Estimated by a model fitted to DFT

1. bixbyite In2O3, S-on-O substitution in the first coordination shell of a single Si atom replacing In: ML-HSE06 binding energy (positive if they attract) (S_O(0) + Si_In(+1) → S_O–Si_In(+1)) 0.58 eV
2. monoclinic HfO2, complex of Cu on the Hf site and a W atom occupying a Hf site: estimated HSE06 (remark: shallow levels aren't counted) +2/+1 transition level relative to the CBM (downward) 5.18 eV
3. 4H-SiC (P63mc), complex of Bi on the Si site and the Si vacancy: ML-HSE06 binding energy at E_F = the conduction band's bottom 1.12 eV
4. ZrO2, In_i(+1), tetragonal: ML-estimated HSE06 migration barrier 1.61 eV